Estimated by a model fitted to DFT

formula; functional; remark; separation work [J/m2]
hexagonal NbAu2(11-20)/cubic SrPd2(110); ML-predicted r2SCAN+rVV10; -; 2.9
CsCl-type TiRe(110)/orthorhombic OsAs2(010); ML-predicted r2SCAN+rVV10; this method failed a lab check: work of separation; 3.8